Estimated by a model fitted to DFT

ML-estimated r2SCAN+rVV10 gives hexagonal Ti2InN(0001)/L10 MnPt(001) a work of separation of 4.29 J/m².

ML-estimated r2SCAN+rVV10 predicts that P-3m1 Co2AlSi2(0001) on Fm-3m Co2MnSi(111) has a work of separation of 5.48 J/m².

ML-estimated r2SCAN+rVV10 gives Pb(001) bonded to AlPO4(10−12) (berlinite structure) (remark: this method failed a lab check: a work of adhesion's change between two substrates) a work of separation of 0.25 J/m².

ML-estimated r2SCAN+rVV10 gives P213 RuSi(100) on Pnma SrCaSi(100) a work of separation of 1.89 J/m².

ML-estimated r2SCAN+rVV10 predicts that hexagonal MoN(10-10)/rhombohedral Ni3S2(10-11) has a work of separation of 1.98 J/m².

ML-estimated r2SCAN+rVV10 predicts that tetragonal MoO2(001)/tetragonal PdHg(101) has a work of separation of 1.4 J/m².

ML-estimated r2SCAN+rVV10 gives hexagonal YCu5(0001)/hexagonal BaAgSb(0001) (remark: this method failed a lab check: work of separation) a work of separation of 0.88 J/m².

ML-estimated r2SCAN+rVV10 gives WC-type ZrTe(10-11)/hexagonal V2AlC(0001) a work of separation of 3.44 J/m².

ML-estimated r2SCAN+rVV10 predicts that tetragonal BaNb4O6(100)/orthorhombic VB(010) has a work of separation of 6.19 J/m².

ML-estimated r2SCAN+rVV10 gives Tl(0001) bonded to TaN(10−11) (ε-TaN structure) (remark: this method has passed no lab check, and failed one on pairs that react) a work of separation of 1.39 J/m².

ML-estimated r2SCAN+rVV10 gives orthorhombic Ca2SnO4(010)/chalcopyrite-type CuPN2(110) a work of separation of 1.81 J/m².

ML-estimated r2SCAN+rVV10 gives Pm-3m ThTe(110) on Fm-3m RbBr(110) (remark: this method failed a lab check: work of separation) a work of separation of 0.56 J/m².